Estimated by a model fitted to DFT

Im-3m Nb(110) on Im-3m K(110) was studied in surrogate r2SCAN+rVV10, where its work of separation equals 0.83 J/m^2. R-3c LaAlO3(10-14) on Pnnm PtO2(100) was studied in surrogate r2SCAN+rVV10, where its work of separation equals 3.03 J/m^2. a GdSb(100)/BaNb₇O₉(001) stack was studied in surrogate r2SCAN+rVV10, where its work of separation equals 1.76 J/m^2. a PtAl(111)/MoSe₂(0001) stack was studied in surrogate r2SCAN+rVV10 (remark: this method failed a lab check: work of separation), where its work of separation equals 0.99 J/m^2. Within surrogate r2SCAN+rVV10, the Ga(010)/KBr(001) (rock salt structure) interface (remark: this method failed a lab check: a work of adhesion's change between two substrates) is found to have a work of separation of 0.33 J/m^2. I4/mmm Bi2O2Se(103) on P42/mnm MnF2(100) was studied in surrogate r2SCAN+rVV10, where its work of separation equals 0.55 J/m^2. Within surrogate r2SCAN+rVV10, the Al(001)/TaN(101̄1) (ε-TaN structure) interface (remark: this method has passed no lab check, and failed one on pairs that react) is found to have a work of separation of 2.64 J/m^2. a Cu₂CdGeSe₄(001)/KMgF₃(110) stack was studied in surrogate r2SCAN+rVV10, where its work of separation equals 0.35 J/m^2. Within surrogate r2SCAN+rVV10, a ZrGe₂(010)/PtSn(101̄1) stack is found to have a work of separation of 2.57 J/m^2. Within surrogate r2SCAN+rVV10, Pnnm Zr2Se(010) on P63/mmc Sr(0001) is found to have a work of separation of 1.52 J/m^2. Cmcm ScGe(111) on Fd-3m HfMo2(100) was studied in surrogate r2SCAN+rVV10, where its work of separation equals 3.54 J/m^2. a NaCl(100)/Ba₂PCl(011̄2) stack was studied in surrogate r2SCAN+rVV10, where its work of separation equals 0.33 J/m^2. a Re(101̄0)/CoSi(111) stack was studied in surrogate r2SCAN+rVV10, where its work of separation equals 4.63 J/m^2. Within surrogate r2SCAN+rVV10, a PrMg(100)/MnO₂(100) stack (remark: this method failed a lab check: work of separation) is found to have a work of separation of 4.45 J/m^2. a LaRu₂(110)/BiOF(001) stack was studied in surrogate r2SCAN+rVV10 (remark: this method failed a lab check: work of separation), where its work of separation equals 1.4 J/m^2. a W₂C(111)/MgTe₂(100) stack was studied in surrogate r2SCAN+rVV10 (remark: this method failed a lab check: work of separation), where its work of separation equals 2.12 J/m^2. a MoC(101̄1)/KCl(110) stack was studied in surrogate r2SCAN+rVV10 (remark: this method failed a lab check: work of separation), where its work of separation equals 0.58 J/m^2. Within surrogate r2SCAN+rVV10, a ZrTe(112̄0)/Zr₂InN(0001) stack is found to have a work of separation of 2.51 J/m^2. a PdHg(111)/BaCu₄S₃(021) stack was studied in surrogate r2SCAN+rVV10 (remark: this method failed a lab check: work of separation), where its work of separation equals 1.53 J/m^2. Within surrogate r2SCAN+rVV10, a Ti(0001)/cubic ZrO₂(110) stack (remark: this method failed a lab check: work of separation) is found to have a work of separation of 2.78 J/m^2. a Ta₂C(0001)/RuGa₂(001) stack was studied in surrogate r2SCAN+rVV10 (remark: this method failed a lab check: work of separation), where its work of separation equals 4.71 J/m^2. Within surrogate r2SCAN+rVV10, a NdS(100)/Pd₃B(001) stack is found to have a work of separation of 2.01 J/m^2. the Rh(001)/Ti-terminated Ti₂SnC(0001) (211 MAX structure) interface was studied in surrogate r2SCAN+rVV10 (remark: this method has passed no lab check, and failed one on pairs that react), where its work of separation equals 6.25 J/m^2. Within surrogate r2SCAN+rVV10, an YCo₅(112̄1)/Ir(111) stack is found to have a work of separation of 4.71 J/m^2.